Surrogate-model predictions

silicon, Ge_Si substitution next to Pt substituting for Si | surrogate HSE06 | energy gain upon Ge_Si(0) + Pt_Si(+1) → Ge_Si–Pt_Si(+1) 0.06 eV
cubic GaSb, Sn replacing a Ga atom next to substitutional Ti on the Ga sublattice | surrogate HSE06 | binding energy (attraction positive) for Sn_Ga(+1) + Ti_Ga(+1) → Sn_Ga–Ti_Ga(+2) -0.2 eV
crystalline InGaZnO4, with Ga and Zn ordered in rows, first-neighbour pair formed by a vacancy on the In sublattice and a single Ge atom replacing Zn | ML-estimated HSE06 | energy released by the reaction Ge_Zn(+2) + v_In(-2) → Ge_Zn–v_In(0) 1.56 eV
cassiterite (SnO2), complex of the Si_Sn substitutional defect and substitutional Br on the O site at nearest-neighbour separation | ML-predicted HSE06 | binding energy (positive if they attract) (Fermi level at the valence band's top) 0.53 eV
SiGe, ordered as zinc blende (the real alloy is random), single N interstitial adjacent to S on the Ge sublattice | ML-predicted HSE06 | charge-conserving binding energy for S_Ge(0) + N_i(-1) → S_Ge–N_i(-1) 1.02 eV
monoclinic HfO2, tantalum substituting for hafnium beside silicon replacing an oxygen atom | ML-estimated HSE06 | neutral binding energy 2.25 eV
monoclinic ZrO2 in P21/c, nearest-neighbor pair of a F_i interstitial and a W_Zr substitution | ML-estimated HSE06 | energy lowering upon pairing, W_Zr(+2) + F_i(0) → W_Zr–F_i(+2) -0.01 eV
alpha-quartz SiO2, nearest-neighbor pair of substitutional nitrogen on the oxygen sublattice and lithium substituting for silicon | estimated HSE06 | binding energy (positive if they attract) (Li_Si(-2) + N_O(-1) → Li_Si–N_O(-3)) -0.63 eV
sinoite (Si2N2O), pair made of tellurium substituting for nitrogen and an interstitial vanadium atom | ML-predicted HSE06 | E_bind for EF = Ev + Eg/2 (positive if bound) -0.13 eV
diamond-cubic Ge, O_Ge substitutional defect next to interstitial Ni | ML-estimated HSE06 | binding energy at E_F = the conduction band's bottom 0.99 eV
wurtzite GaN in P63mc, Cd_Ga-Y_Ga complex | ML-predicted HSE06 | E_B (neutral) 0.04 eV
HfZrO4 in Pc, complex of Ti substituting for Hf and Ca occupying one Zr site at nearest-neighbour separation, an ordered alloy | estimated HSE06 | binding energy with the Fermi level at mid-gap 0.24 eV
zinc-blende GaP, first-neighbour pair formed by a single Al atom replacing Ga and the La_Ga substitutional defect | ML-HSE06 | binding energy when E_F lies at the conduction band's bottom 0.06 eV
cubic Y2O3 in Ia-3, Zn substituting for Y next to the Zn-on-Y substitution | estimated HSE06 | binding energy (positive if they attract) (Zn_Y(0) + Zn_Y(0) → Zn_Y–Zn_Y(0)) 1.11 eV
2H-WS2 in P63/mmc, nearest-neighbour configuration of a single Be atom replacing W and Ta at a site normally held by W | ML-HSE06 | binding energy (Fermi level at mid-gap) -0.35 eV
alpha-Al2O3 in R-3c, O_i interstitial beside potassium at an aluminum site | ML-HSE06 | binding energy (positive if they attract) (K_Al(+1) + O_i(+1) → K_Al–O_i(+2)) 1.46 eV